Surrogate-model predictions for possibly hypothetical materials (not calculations).

ML-r2SCAN meta-GGA gives SnY4Te2Se [P2/m] an estimated E_g of 0.00 eV. ML-r2SCAN+rVV10 predicts that Y3GeTeS [Pm] (remark: without LO-TO splitting) has a highest Γ-point phonon frequency of 265 cm^-1.